Au6PbGdO10 (space group P6/mmm) / ML-DFT-HSE06 / estimated bandgap 0.0 eV
Pt3AsTe4 (space group P21/c) / ML-DFT-HSE06 / estimated bandgap 0.0 eV